Compound	Space group	Case	Method	Result
(0001) Pd$_{10}$Sn$_7$ surface	P-31m, #162	-	ML-RPBE	DFT-RPBE H$_2$O adsorption energy -0.16 eV
Pd5Si3	Pbam	(041) surface	an ML model of the study of adsorption in HSE06 (starting from r²SCAN's structures)	H adsorption energy (HSE06) -0.44 eV
(21-30) Hf$_2$WC$_3$ surface	P6$_3$/mmc, #194	-	ML-RPBE	DFT-RPBE HCOO adsorption energy -2.88 eV
Zr4BN2	Cmcm	(012) surface	ML-RPBE	DFT-RPBE OH adsorption energy -2.44 eV
(110) Ag$_2$GaTe$_3$ surface	Imm2, #44	-	ML-RPBE	adsorption energy of atomic carbon at the GGA-RPBE level 4.28 eV
(111) FeCo$_{10}$C$_3$ surface	Fm-3m, #225	-	ML-r2SCAN	HCOO adsorption energy (r2SCAN) -2.00 eV
(115) Ca$_2$Cr$_3$Pd$_{15}$ surface	Amm2, #38	-	ML-RPBE	DFT-RPBE CO adsorption energy -1.66 eV
(11-1) ScNbO$_3$ surface	C2/m, #12	-	ML-r2SCAN	DFT-r2SCAN adsorption energy of atomic carbon 2.62 eV
(11-20) Ca$_4$OsO$_6$ surface	R-3c, #167	-	an ML model of the study of adsorption in HSE06 (starting from r²SCAN's structures)	adsorption energy E$_{ads}$ of OH calculated with the HSE06 hybrid functional -0.27 eV
PrFe2P2	I4/mmm	(100) surface	ML-RPBE	adsorption energy of atomic nitrogen at the GGA-RPBE level -0.39 eV
(001) SrScNi$_{10}$ surface	Pmmm, #47	-	ML-RPBE	adsorption energy of atomic nitrogen at the GGA-RPBE level -0.56 eV
SrZn4O5	C2	(11-1) surface	ML-r2SCAN	DFT-r2SCAN adsorption energy of atomic chlorine -0.12 eV
Sc2Mg2N	P-3m1	(01-13) surface	ML-r2SCAN	DFT-r2SCAN adsorption energy of atomic hydrogen -0.97 eV
(010) Bi$_2$Sc$_4$O$_9$ surface	Pbam, #55	-	an ML model of the study of adsorption in HSE06 (starting from r²SCAN's structures)	H adsorption energy (HSE06) 0.42 eV
(10-11) tantalum diboride surface	P6/mmm, #191	-	ML-RPBE	adsorption energy of atomic nitrogen at the GGA-RPBE level -0.66 eV
MgMn3O7	P-1	(010) surface	ML-RPBE	adsorption energy of atomic nitrogen at the GGA-RPBE level 1.98 eV